Surrogate-model predictions for real and hypothetical materials

Calculations on UMoAl3 intermetallic in #63 with ML-r2SCAN meta-GGA yield a Pugh's ratio B/G of 1.6.
Calculations on GdCdIn intermetallic in #189 with ML-r2SCAN meta-GGA yield a Pugh's ratio B/G of 1.7.
With ML-r²SCAN+U, we obtain for ordered Mg0.5Zn0.5Fe2S4 in #160 a Pugh's ratio B/G of 2.5.
With ML-r2SCAN meta-GGA, we obtain for Sc6Zn7 intermetallic in #166 a Pugh's ratio B/G of 1.6.
Calculations on Ru4La2Ge3Sb in #99 with ML-r2SCAN meta-GGA yield a Pugh's ratio B/G of 1.7.
With ML-r2SCAN meta-GGA, we obtain for Y6GeSe5 in #12 a Pugh's ratio B/G of 1.7.
Calculations on SrZnCoF6 (strontium zinc cobalt fluoride) in #46 with ML-r²SCAN+U yield a Pugh's ratio B/G of 2.8.
With ML-r²SCAN+rVV10, we obtain for Ga3ZnTe (gallium zinc telluride) in #12 a Pugh's ratio B/G of 2.6.
Calculations on Mn2Fe3Au3 intermetallic in #71 with ML-r2SCAN meta-GGA yield a Pugh's ratio B/G of 3.3.
Calculations on ordered Ba0.5Ca0.5LiMg in #164 with ML-r2SCAN meta-GGA yield a Pugh's ratio B/G of 2.3.
With ML-r2SCAN meta-GGA, we obtain for Sc6P2Sb3S in #12 a Pugh's ratio B/G of 1.6.
With ML-r2SCAN meta-GGA, we obtain for Sn6Ag12Ga2HfLa6Ge3 in #1 a Pugh's ratio B/G of 2.4.
With ML-r²SCAN+U, we obtain for AlGaF6 in R-3 a Pugh's ratio B/G of 0.90.
Calculations on BaCaBi3 intermetallic in #52 with ML-r²SCAN+rVV10 yield a Pugh's ratio B/G of 1.9.
With ML-r²SCAN+rVV10, we obtain for SbGdSe3 in #62 a Pugh's ratio B/G of 1.9.
Calculations on Fe8SiSn3S4 in Pm with ML-r2SCAN meta-GGA yield a Pugh's ratio B/G of 1.7.
With ML-r2SCAN meta-GGA, we obtain for Ni9Al2Ge (nickel aluminum germanide) in #123 a Pugh's ratio B/G of 2.0.
With ML-r2SCAN meta-GGA, we obtain for GaNbWS5 (gallium niobium tungsten sulfide) in #143 a Pugh's ratio B/G of 1.5.
With ML-r2SCAN meta-GGA, we obtain for Nb3Mo5 in Im-3m a Pugh's ratio B/G of 2.5.
With ML-r²SCAN+rVV10, we obtain for Np3BiSe2 (neptunium bismuth selenide) in #164 a Pugh's ratio B/G of 1.8.
Calculations on ordered Sc7TiNi4Te0.5Se3.5 in #6 with ML-r2SCAN meta-GGA yield a Pugh's ratio B/G of 2.0.
With ML-r2SCAN meta-GGA, we obtain for Hf4ZnC2Ga in P-6m2 a Pugh's ratio B/G of 1.6.
With ML-r2SCAN meta-GGA, we obtain for AlAg2BSe4 in #82 a Pugh's ratio B/G of 3.8.
Calculations on HfC2O4 in #15 with ML-r²SCAN+rVV10 yield a Pugh's ratio B/G of 2.3.
Calculations on Pd2Re2CuVMg3O12 in #2 with ML-r²SCAN+U yield a Pugh's ratio B/G of 2.3.
Calculations on AgPd4Ga3 intermetallic in #139 with ML-r2SCAN meta-GGA yield a Pugh's ratio B/G of 4.5.
With ML-r2SCAN meta-GGA, we obtain for La3Co2Ni7 intermetallic in #166 a Pugh's ratio B/G of 3.2.
With ML-r²SCAN+rVV10, we obtain for Ni3AsTe4 in #121 a Pugh's ratio B/G of 2.7.
With ML-r2SCAN meta-GGA, we obtain for CaAgP (calcium silver phosphide) in #189 a Pugh's ratio B/G of 1.6.
With ML-r²SCAN+rVV10, we obtain for SbSBr in #62 a Pugh's ratio B/G of 1.8.
With ML-r2SCAN meta-GGA, we obtain for SrPt2Pd3 intermetallic in #191 a Pugh's ratio B/G of 2.4.
Calculations on MnNbCoO6 (manganese niobium cobalt oxide) in #102 with ML-r²SCAN+U yield a Pugh's ratio B/G of 2.1.